Machine-learning estimates, not calculations

Calculations on the interface between K(110) and YTaO4(−111) with ML-predicted r2SCAN+rVV10 (remark: this method failed a lab check: a work of adhesion's change between two substrates) yield an interfacial cleavage energy of 0.61 J/m^2. With ML-predicted r2SCAN+rVV10, we obtain for rhombohedral Ga2O3(0001) on top of ScAlO3(110) a work of separation (WoS) of 2.13 J/m^2. Calculations on Cu3Ge(100) on top of rhombohedral LaAlO3(0001) with ML-predicted r2SCAN+rVV10 (remark: this method failed a lab check: work of separation) yield a work of separation (WoS) of 0.83 J/m^2. With ML-predicted r2SCAN+rVV10, we obtain for Pnma Ru2Si(100) on P21/m TaSe3(10-1) a work of separation (WoS) of 1.61 J/m^2. Calculations on FeCo(110) on top of ZrC(100) with ML-predicted r2SCAN+rVV10 yield a work of separation (WoS) of 2.95 J/m^2. Calculations on GdTaO4(11-1) on top of KCl(110) with ML-predicted r2SCAN+rVV10 yield a work of separation (WoS) of 0.52 J/m^2. With ML-predicted r2SCAN+rVV10, we obtain for V2AlC(10-10) on top of InGaO3(0001) (remark: this method failed a lab check: work of separation) a work of separation (WoS) of 1.69 J/m^2. Calculations on LiGa(100) on top of AgInS2(101) with ML-predicted r2SCAN+rVV10 (remark: this method failed a lab check: work of separation) yield a work of separation (WoS) of 1.44 J/m^2. With ML-predicted r2SCAN+rVV10, we obtain for Cmcm Hf3AlN(010) on I41md TaAs(001) a work of separation (WoS) of 4.72 J/m^2. Calculations on YRh2(111) on top of IrO2(101) with ML-predicted r2SCAN+rVV10 yield a work of separation (WoS) of 4.58 J/m^2. With ML-predicted r2SCAN+rVV10, we obtain for LiI(110) on top of CaMg2Sb2(0001) a work of separation (WoS) of 0.39 J/m^2. With ML-predicted r2SCAN+rVV10, we obtain for FePt(100) on top of TiSi(001) a work of separation (WoS) of 3.58 J/m^2. With ML-predicted r2SCAN+rVV10, we obtain for Mg2SiO4(010) on top of KNdTe2(10-14) a work of separation (WoS) of 1.17 J/m^2. With ML-predicted r2SCAN+rVV10, we obtain for NbO(100) on top of YCu5(0001) a work of separation (WoS) of 3.19 J/m^2. With ML-predicted r2SCAN+rVV10, we obtain for Sr(10-10) on top of ScAuSn(110) (remark: this method failed a lab check: work of separation) a work of separation (WoS) of 2.09 J/m^2. With ML-predicted r2SCAN+rVV10, we obtain for Fm-3m Ir(100) on Cmc21 Cs2Se3(010) (remark: this method failed a lab check: work of separation) a work of separation (WoS) of 1.84 J/m^2. With ML-predicted r2SCAN+rVV10, we obtain for BaNbO3(100) on top of Na(100) a work of separation (WoS) of 1.01 J/m^2. Calculations on ZrRh3(100) on top of Hf5Ge3(10-10) with ML-predicted r2SCAN+rVV10 yield a work of separation (WoS) of 5.47 J/m^2. Calculations on MnTiO3(0001) on top of GdAlO3(110) with ML-predicted r2SCAN+rVV10 yield a work of separation (WoS) of 2.02 J/m^2. Calculations on Cmcm ZrSi2(010) on R-3m Sb(0001) with ML-predicted r2SCAN+rVV10 yield a work of separation (WoS) of 1.6 J/m^2. With ML-predicted r2SCAN+rVV10, we obtain for TiN(100) on top of ErMg(100) a work of separation (WoS) of 2.03 J/m^2. With ML-predicted r2SCAN+rVV10, we obtain for TiAl3(001) on top of LuIr2(110) a work of separation (WoS) of 4.56 J/m^2. With ML-predicted r2SCAN+rVV10, we obtain for WSi2(101) on top of NaTmS2(10-14) (remark: this method failed a lab check: work of separation) a work of separation (WoS) of 0.95 J/m^2. With ML-predicted r2SCAN+rVV10, we obtain for FeSi(110) on top of CaTe(100) a work of separation (WoS) of 0.85 J/m^2.